ML-r2SCAN gives amorphous Si77Y15Ti8 oxide (remark: a learned potential made the glass) a predicted Eg including tail states of 3.62 eV. ML-r²SCAN+D3 gives a-Se40As31S21Sb8 (remark: a learned potential made the glass) a predicted bandgap energy with band tails omitted of 1.71 eV. ML-HSE06 predicts that a-Se52Ge25As12Si11 (remark: a learned potential made the glass) has a predicted bandgap energy with band tails omitted of 2.10 eV. ML-r2SCAN gives amorphous As46Y37Al17 oxide (remark: a learned potential made the glass) a predicted Eg including tail states of 3.84 eV. ML-HSE06 predicts that a-Ga0.55Ta0.45O1.42N0.35 (remark: a learned potential made the glass) has a predicted Eg including tail states of 3.76 eV. ML-r²SCAN+D3 predicts that amorphous As27Se23S50 (remark: a learned potential made the glass) has a predicted bandgap energy with band tails omitted of 1.94 eV. ML-r2SCAN gives a-Si0.91Al0.09O1.68N0.19 (remark: a learned potential made the glass) a predicted Eg including tail states of 4.38 eV. ML-HSE06 predicts that a-SiO2–TiO2–MgO (45 mol% SiO2, 44 mol% TiO2, 11 mol% MgO) (remark: a learned potential made the glass) has a predicted Eg including tail states of 4.32 eV. ML-HSE06 predicts that a-SiO2–Y2O3–SrO (78.7 mol% SiO2, 9.3 mol% Y2O3, 12 mol% SrO) (remark: a learned potential made the glass) has a predicted Eg including tail states of 5.73 eV. ML-r2SCAN predicts that amorphous Si79Al15Ta6 oxide (remark: a learned potential made the glass) has a predicted Eg including tail states of 4.28 eV. ML-HSE06 gives a-Al2O3–SiO2–SrO (39.9 mol% Al2O3, 39.2 mol% SiO2, 21 mol% SrO) (remark: a learned potential made the glass) a predicted Eg including tail states of 5.36 eV. ML-HSE06 predicts that a-Al0.51Si0.42Sr0.07O1.16N0.35 (remark: a learned potential made the glass) has a predicted Eg including tail states of 4.43 eV. ML-HSE06 predicts that a-Si0.52Al0.2Mg0.16Y0.12O1.1N0.39 (remark: a learned potential made the glass) has a predicted Eg including tail states of 4.51 eV. ML-HSE06 predicts that a-As10Se90 (remark: a learned potential made the glass) has a predicted bandgap energy with band tails omitted of 2.18 eV. ML-HSE06 gives a-MgO–Al2O3–SiO2 (65.9 mol% MgO, 15.6 mol% Al2O3, 18.5 mol% SiO2) (remark: a learned potential made the glass) a predicted Eg including tail states of 4.88 eV. ML-HSE06 gives a-TiO2–MgO–SiO2 (48 mol% TiO2, 33 mol% MgO, 19 mol% SiO2) (remark: a learned potential made the glass) a predicted Eg including tail states of 4.26 eV. ML-r²SCAN+D3 gives a-S63Ge28Te9 (remark: a learned potential made the glass) a predicted bandgap energy with band tails omitted of 2.06 eV. ML-HSE06 gives amorphous Se72La28 oxynitride with 10% N (remark: a learned potential made the glass) a predicted Eg including tail states of 4.10 eV. ML-r2SCAN predicts that amorphous La51Sb29Y12Ti8 oxynitride with 31% N (remark: a learned potential made the glass) has a predicted Eg including tail states of 2.57 eV. ML-HSE06 predicts that a-As39Te34Ge14Si8Se5 (remark: a learned potential made the glass) has a predicted bandgap energy with band tails omitted of 1.52 eV. ML-HSE06 predicts that a-Se54As37S6Ge3 (remark: a learned potential made the glass) has a predicted bandgap energy with band tails omitted of 2.25 eV. ML-r2SCAN predicts that amorphous Ta46As29Al25 oxide (remark: a learned potential made the glass) has a predicted Eg including tail states of 3.63 eV. ML-HSE06 predicts that a-SiO2–BaO (75 mol% SiO2, 25 mol% BaO) (remark: a learned potential made the glass) has a predicted Eg including tail states of 5.39 eV. ML-HSE06 predicts that a-Si0.71Sc0.29O1.69N0.11 (remark: a learned potential made the glass) has a predicted Eg including tail states of 4.97 eV.